crystal, space group, case, method, remark, result
KCuHfSb3, Cmcm, neutral Cu-site vacancy (VCu), ML-r2SCAN+rVV10, -, change of the net moment by a vacancy 0.000 μB
BaNd2O4, Pnma, -, ML-r2SCAN, -, highest longitudinal phonon frequency at gamma 567 cm-1
FeBrCl, Ima2, -, ML-r2SCAN with spin–orbit coupling, -, valence spin splitting coefficient α 0.0852 eV Å
MgGaBiIr, P1, -, ML-r2SCAN, -, resistivity times mean free path 38.1 ×10⁻¹⁶ Ω m²
a-Zn0.58Ge0.42O1.42, -, -, ML-r2SCAN+rVV10, a learned potential made the glass, mean coordination of the cations 4.34
V2AsC, R-3m, -, ML-r2SCAN, -, colour CIELAB (L*) 78.1
Y (0001) deposited on Ni2Si (101) (Co2Si type), -, -, ML-r2SCAN+rVV10, this method failed a lab check, contact angle 0 degrees
"monoclinic Ba3P14 (010) with an antifluorite K2Te (110) overlayer, fit 2", -, -, ML-r2SCAN+rVV10, -, interface dipole -1.12 eV
CaYPt2, Pmn21, -, ML-r2SCAN, -, Young's modulus 91 GPa
BaBeAsP, P21/m, -, ML-r2SCAN, -, cohesive energy 3.88 eV/atom
SrGaTaO5, C2/c, -, ML-r2SCAN, -, electron density of states mass 0.98 m_e
cubic HfRu (110) with a cubic LaZn (110) overlayer, -, -, ML-r2SCAN+rVV10, -, contact potential -1.31 eV
ScPtLa4, Pmma, -, ML-r2SCAN, -, elastic constant (C44) 19.2 GPa
V2TiRh9, P4/mmm, -, ML-r2SCAN, -, interband ε2 (3 eV) 26.8
GeB2S4, Cccm, -, ML-r2SCAN with spin–orbit coupling, -, valence spin splitting coefficient α 0.0000 eV Å
RbLiGeSe2S, C2/m, -, ML-r2SCAN+rVV10 shifted to the HSE06 gap, -, onset of direct absorption at 10 per μm 3.62 eV